Surrogate-model predictions

{"formula": "ordered Hf0.5Zr0.5O2", "sg": "Pc", "case": "S–Si complex (S_O–Si_Hf), modeled as an ordered alloy", "xc": "ML-HSE06", "association energy for S_O[0] + Si_Hf[1−] -> (S_O–Si_Hf)[1−] (energy released on pairing) [eV]": 1.11}
{"formula": "diamond (C)", "case": "Ag–F complex (Ag_C–F_i)", "xc": "estimated HSE06", "association energy for Ag_C[1+] + F_i[1−] -> (Ag_C–F_i)[0] (energy released on pairing) [eV]": 3.08}
{"formula": "cubic In2O3", "case": "Ti–Cu complex (Ti_In–Cu_i)", "xc": "estimated HSE06", "association energy for neutral pair from neutral constituents (energy released on pairing) [eV]": -0.08}
{"formula": "anatase (TiO2)", "case": "Sn–Zn complex (Sn_Ti–Zn_Ti)", "xc": "ML-predicted HSE06", "association energy for neutral pair from neutral constituents (energy released on pairing) [eV]": 0.16}
{"formula": "monoclinic ZrO2", "sg": "P21/c", "case": "B on Zr's site next to S on O's site", "xc": "ML-predicted HSE06", "association energy for Fermi energy at mid-gap (energy released on pairing) [eV]": 1.88}
{"formula": "alpha-GaN", "case": "F–Ga complex (F_N–Ga_i)", "xc": "estimated HSE06", "association energy for F_N[0] + Ga_i[1+] + e⁻ -> (F_N–Ga_i)[0] (energy released on pairing) [eV]": 1.93}
{"formula": "Si2N2O", "sg": "Cmc21", "case": "Sc on Si's site next to a vacancy of N", "xc": "surrogate HSE06", "association energy for neutral pair from neutral constituents (energy released on pairing) [eV]": 4.3}
{"formula": "fluorite CaF2", "case": "Ga–Cl complex (Ga_Ca–Cl_i)", "xc": "ML-predicted HSE06", "association energy for Ga_Ca[1+] + Cl_i[0] -> (Ga_Ca–Cl_i)[1+] (energy released on pairing) [eV]": 0.55}